Calculated results with some random noise added

With approximate HSE06, we obtain for Mg substituting for Hf next to a Nb_Hf substitution in monoclinic HfO2 (remark: the host may rearrange around Mg_Hf–Nb_Hf(+1)) a E_C − ε(+1/-1) of 4.55 eV.
Calculations on the H_i defect with the V_O defect as its nearest neighbour in C-type Y2O3 with approximate HSE06 yield an energy of the -1/-2 transition below the conduction band bottom of 0.01 eV.
With approximate HSE06, we obtain for Si in place of one Al atom paired with a Si atom occupying an Al site in wurtzite AlN (remark: at or just beyond a band edge in HSE06) a E_C − ε(0/-2) of 0.27 eV.
With approximate HSE06, we obtain for the N_O-V_O complex in quartz-type GeO2 (remark: N_O–v_O(+1) has rearranged away from the named sites; N_O–v_O(0) has rearranged away from the named sites) a charge transition level (+1/0) below the conduction band minimum of 1.98 eV.
With approximate HSE06, we obtain for Si on Al's site next to a vacancy of As in zinc-blende AlAs (remark: Si_Al–v_As(-2) can rearrange into a lower defect; Si_Al–v_As can rearrange into a lower defect; at or just beyond a band edge in HSE06) a -1/-2 level below the conduction band minimum of -0.56 eV.
Calculations on N on O's site next to Ti on Hf's site in Hf0.5Zr0.5O2 in hafnia's polar orthorhombic form, with Hf and Zr in alternate (001) planes with approximate HSE06 yield a -2/-3 transition level relative to the CBM (downward) of 0.02 eV.
Calculations on the nearest-neighbour configuration of B at a site normally held by Ga and a single Ga interstitial in wurtzite GaN with approximate HSE06 yield a +1/0 level below the conduction band minimum of 0.08 eV.